These notes report only estimates from a machine-learned model of what the named methods would give, not calculations or measurements. Some random noise has been added.

The ML-estimated DFT-HSE06 prediction for the binding energy (energy released on pairing) for neutral defects of Cuᵢ–Sᵢ in cubic zinc telluride is 1.9 eV.
As for the Na_i defect at the buried interface of CoSi-covered Si(111) (remark: an idealized interface), the best-site segregation energy (interface minus semiconductor interior) with ML-estimated DFT-r2SCAN comes out at about -2.9 eV.
In the case of interstitial O next to interstitial Zr in diamond-cubic Ge (Fd-3m), the association energy (neutral defects, energy released on pairing) from ML-estimated DFT-HSE06 is 1.1 eV.
Turning to the Nb(110)/LiTaO3(10-10) junction incorporating 1/4 ML of boron (remark: not checked against measurements), the ML-estimated DFT-r2SCAN relaxed separation energy per unit area amounts to 1.4 J/m2.
If you need the relaxed work of separation (impurity left on the energetically preferred surface) for the Co(0001)/TiC(110) boundary decorated with sulfur at a dose of 7.6e14 cm^-2 (remark: this method has passed no lab check, and failed one on pairs that react), ML-estimated r2SCAN+rVV10 gives 2.00 J/m2.
The ML-estimated DFT-HSE06 value of the binding energy E_b (positive means attraction) for neutral pair from neutral constituents for Cr in an interstitial position neighboring vanadium in an interstitial position in zircon-type ZrSiO4 is about 1.33 eV.
ML-estimated r2SCAN+rVV10 puts the work of adhesion (energy per area to part the interface into relaxed surfaces, leaving the impurity where the energy is lower) for an interface holding 2.4 atoms of chlorine per square nanometre between W(110) and tungsten carbide-structured TaN(10-10) (remark: this method has passed no lab check, and failed one on pairs that react) at 0.5 J/m2.
With exchange and correlation described by ML-estimated DFT-r2SCAN, the segregation energy for one iron atom in an interstitial position at the plane of contact between amorphous Tm0.7Al0.3O0.91N0.39 and SiGe3(001) (remark: an idealized interface; a learned potential made the glass) is -1.7 eV.
Density functional theory with ML-estimated DFT-r2SCAN puts the work of adhesion (energy per area to part the interface into relaxed surfaces, leaving the impurity where the energy is lower) for an interface holding 11.4 oxygen atoms per square nanometre between CoAl(110) and MoB2(10-14) (remark: not checked against measurements) at about 0.87 J/m2.
We report the ML-estimated DFT-r2SCAN best-site segregation energy (interface minus semiconductor interior) for substitutional indium at the SiGe(100) face beneath a layer of NbRh3 (remark: an idealized interface) as about -1.1 eV.
